Estimated by a model fitted to DFT

{"formula": "cubic GaP", "case": "V_Ga–Zr_Ga", "xc": "ML-estimated HSE06", "remark": "shallow levels aren't counted", "acceptor ionization energy (0/-) [eV]": 0.5}
{"formula": "α-quartz GeO₂", "sg": "P3₁21", "case": "V_Ge–Li_Ge", "xc": "estimated HSE06", "complex binding energy (Li_Ge′′′ + V_Ge× ⇌ (Li_Ge-V_Ge)′′′, energy released on pairing) [eV]": 1.72}
{"formula": "monoclinic HfO₂", "case": "Mnᵢ–N_O", "xc": "surrogate HSE06", "complex binding energy (neutral defects, energy released on pairing) [eV]": 2.73}
{"formula": "zincblende ZnTe", "sg": "F4̄3m", "case": "Crᵢ migration, 1+ charge state", "xc": "estimated r2SCAN", "migration barrier [eV]": 0.59}